At the ML-r²SCAN+rVV10 level, Pr₆Ga₂NF (space group Fm3̄m) shows a plasma frequency of 3.43 eV.
At the ML-r²SCAN+rVV10 level, Sr₃Pd₂Ga₄ (space group P222) shows a plasma frequency of 2.75 eV.
According to ML-DFT (r2SCAN), YZrNbB₆ (space group P6mm) has a r2SCAN plasma frequency of 3.68 eV.
At the ML-DFT (r2SCAN) level, Mg₄RhAuSi₂ (space group P6̄m2) shows a plasma frequency of 4.80 eV.
According to ML-DFT (r2SCAN), Hf₃Ir₂Au₃ (space group P6̄2m) has a plasma frequency of 3.66 eV.
According to ML-r²SCAN+rVV10, Ba8P3N (space group C222) has a plasma frequency of 0.86 eV.
According to ML-DFT (r2SCAN), Y₂Cu₄Sn₃Pt₃ (space group R3̄) has a plasma frequency of 3.51 eV.
According to ML-DFT (r2SCAN), Y₃HfP₄ (space group I222) has a plasma frequency of 3.88 eV.
According to ML-r²SCAN, from the Fermi surface, Ni₄Ta (space group I4/m) has an average plasma frequency of 3.48 eV.
At the ML-DFT (r2SCAN) level, Pt₅Ag₃Ga₂ (space group P6̄m2) shows a plasma frequency of 5.60 eV.
According to ML-DFT (r2SCAN), Co₃InB (space group Pm3̄m) has a plasma frequency of 2.38 eV.
At the ML-DFT (r2SCAN) level, PrCuAsP (space group Imm2) shows a plasma frequency of 3.06 eV.
At the ML-DFT (r2SCAN) level, Y₆Te₂H₃Se₃ (space group Pmmm) shows a plasma frequency of 2.67 eV.
At the ML-DFT (r2SCAN) level, CaSc5Al3 (space group P63/mcm) shows a plasma frequency of 2.28 eV.
At the ML-DFT (r2SCAN) level, NbMn8 (space group I4/mmm) shows a plasma frequency of 3.08 eV.
According to ML-DFT (r2SCAN), Ca₂Pt₄AuGa₃ (space group P4̄m2) has a plasma frequency of 4.29 eV.
According to ML-DFT (r2SCAN), Tb₆PtZn₅ (space group Cmmm) has a plasma frequency of 3.23 eV.
According to ML-DFT (r2SCAN), Ti5Au3C (space group P63/mcm) has a r2SCAN plasma frequency of 2.23 eV.
At the ML-DFT (r2SCAN) level, Ti₉Ga₈Fe₂₈Si (space group P6̄2m) shows a plasma frequency of 2.21 eV.
At the ML-DFT (r2SCAN) level, Ca12Mg3ZnGa12Rh8 (space group P-62m) shows a plasma frequency of 3.18 eV.
At the ML-DFT (r2SCAN) level, La₂Cu₃PdAu₄ (space group P4̄m2) shows a plasma frequency of 4.11 eV.
According to ML-DFT (r2SCAN), ScRh₅Si₂ (space group Immm) has a plasma frequency of 4.02 eV.
According to ML-DFT (r2SCAN), Co4GeSi3 (space group R3) has a plasma frequency of 1.37 eV.
At the ML-r²SCAN+rVV10 level, As3Cd4 (space group R-3m) shows a plasma frequency of 2.97 eV.
At the ML-DFT (r2SCAN) level, Rh₅NiPt₆ (space group R3̄m) shows a plasma frequency of 6.28 eV.
According to ML-DFT (r2SCAN), UTi2Ga (space group P2/m) has a plasma frequency of 2.33 eV.
According to ML-DFT (r2SCAN), Sr3PdZn3Si2 (space group P-62m) has a plasma frequency of 3.34 eV.
According to ML-DFT (r2SCAN), SrCr₆Ga₆ (space group Immm) has a plasma frequency of 1.90 eV.
According to ML-DFT (r2SCAN), Ti3CuN (space group Cmcm) has a plasma frequency of 2.98 eV.
According to ML-DFT (r2SCAN), YPdSi (space group P6̄2m) has a plasma frequency of 3.50 eV.
At the ML-DFT (r2SCAN) level, Mn₂Fe₃Co₇Ga₂ (space group P3₁12) shows a plasma frequency of 4.44 eV.
According to ML-DFT (r2SCAN), CuAg₂Pd₂AuS₃O₆ (space group Cmmm) has a plasma frequency of 1.38 eV.